Machine-learning estimates, not calculations

* beta-Ga2O3 in C2/m, Al on Ga's site next to Re on Ga's site: surrogate HSE06 hybrid DFT E$_b$ (energy released on pairing) for (Al$_{Ga}$-Re$_{Ga}$)$^{+}$ from Al$_{Ga}^{0}$ + Re$_{Ga}^{+}$ -0.01 eV
* monoclinic HfO$_2$, H at an interstitial site next to substitutional Ni on the Hf site: ML-predicted HSE06 hybrid DFT E$_b$ (energy released on pairing) for neutral defects 4.75 eV
* wurtzite GaN in P63mc, Mo on Ga's site next to S on N's site: estimated HSE06 hybrid DFT E$_b$ (energy released on pairing) for Fermi energy at the valence band edge -1.83 eV
* theta-Al$_2$O$_3$, missing Al atom next to substitutional Ge on the Al site: estimated HSE06 hybrid DFT E$_b$ (energy released on pairing) for (Ge$_{Al}$-v$_{Al}$)$^{-}$ from Ge$_{Al}^{+}$ + v$_{Al}^{2-}$ 1.09 eV